ML-DFT (PBEsol) predicts that a (011) slab of Al<sub>3</sub>Sc<sub>2</sub>Zr (space group Imma) has a surface energy of 1.63 J/m².

ML-r2SCAN meta-GGA gives Ta4GaW4C3 (space group C2) a mean linear thermal expansion at 300 K of 5.3 ppm/K.

ML-r2SCAN+rVV10 gives amorphous Si78Ni22 at 2.487 g/cm³ (remark: a learned potential made the glass) a formation energy of 0.10 eV/atom.

ML-r2SCAN+rVV10 gives Ge<sub>3</sub>H<sub>2</sub>N<sub>5</sub>NaO<sub>5</sub> (space group P2<sub>1</sub>/c) a predicted band gap of 3.90 eV.

ML-r2SCAN with HSE06 band edges gives substitutional Mg on the Sc site in InS<sub>6</sub>Sc<sub>3</sub> (space group R3) (remark: further charges may be stable) a transition level above valence band (0/-1) of 0.17 eV.

ML-r2SCAN meta-GGA predicts that the Nb<sub>3</sub>Bi/a-ZrO<sub>2</sub> interface (remark: a learned potential made the glass; this method failed a lab check) has an effective work function of 4.09 eV.

ML-r2SCAN meta-GGA gives a (100) slab of zirconium(IV) oxide (ZrO<sub>2</sub>) (space group P4<sub>2</sub>/mnm) a surface energy of 1.31 J/m².

ML-r2SCAN with HSE06's shift predicts that a-ZrAlMgON (21.1 at.% Zr, 17.7 at.% Al, 3.4 at.% Mg, 28.9 at.% O and 28.9 at.% N) (remark: a learned potential made the glass; this method failed a lab check) has a predicted Tauc gap of 3.39 eV.

ML-r2SCAN+rVV10 gives Cu3Au(111) on MgO(001) (rock salt structure) (remark: this method failed a lab check) a work of separation of 0.75 J/m².

ML-r2SCAN meta-GGA predicts that paired Ru-on-B and B-on-Ru antisites in BRu<sub>2</sub>Zn (space group P-6m2) (charge: 0) has an energy to exchange two nearby atoms of 2.40 eV.

ML-r2SCAN meta-GGA predicts that NdO<sub>8</sub>RbW<sub>2</sub> (space group C2/m) has a hole mass of 4.3 m_e.

ML-r2SCAN+U predicts that F<sub>10</sub>Fe<sub>3</sub>Mn (space group P2/c) has an electron effective mass of 22.5 electron masses.